At the ML-r²SCAN+rVV10 and r²SCAN level, NaSe2V in P21/m shows a highest infrared intensity among the vibrational modes of 315 km/mol.
At the ML-r2SCAN level, Mg2O6ScTa in R3 shows a highest infrared intensity among the vibrational modes of 1984 km/mol.
At the ML-r²SCAN and HSE06 level, F6LiV in C2/m shows a highest infrared intensity among the vibrational modes of 1039 km/mol.
According to ML-r²SCAN+rVV10 and PBEsol+U, AsRbS2 in C2/c has a highest infrared intensity among the vibrational modes of 268 km/mol.
At the ML-r²SCAN and HSE06 level, O20S3Te6 in Pm shows a highest infrared intensity among the vibrational modes of 3262 km/mol.
According to ML-r2SCAN, Ba2Ge4N26Sr2W in P-1 has a highest infrared intensity among the vibrational modes of 3960 km/mol.
At the ML-r2SCAN level, BiNaO2 in Pnma shows a highest infrared intensity among the vibrational modes of 751 km/mol.
According to ML-r2SCAN, Mg2O7Ta2 in Aem2 has a highest infrared intensity among the vibrational modes of 2276 km/mol.
According to ML-r²SCAN and HSE06, Ca3In2MgO12Os2 in Cm has a highest infrared intensity among the vibrational modes of 2338 km/mol.
At the ML-r2SCAN level, MgO4Y2 in I4/mmm shows a highest infrared intensity among the vibrational modes of 1810 km/mol.
At the ML-r2SCAN level, AgIn2S3TeTl in C2 shows a highest infrared intensity among the vibrational modes of 453 km/mol.
At the ML-r2SCAN level, NaLa2TaO6 in P21/c shows a highest infrared intensity among the vibrational modes of 1063 km/mol.
At the ML-PBEsol+U level, LiO9V4 in P4/n shows a highest infrared intensity among the vibrational modes of 4421 km/mol.
At the ML-r2SCAN level, cadmium metaphosphate (CdP2O6) in P31m shows a highest infrared intensity among the vibrational modes of 2218 km/mol.
At the ML-r2SCAN level, F3Ga2 in C2/m shows a highest infrared intensity among the vibrational modes of 325 km/mol.
According to ML-r2SCAN, Na3Ir(CO2)6 in P42mc has a highest infrared intensity among the vibrational modes of 4244 km/mol.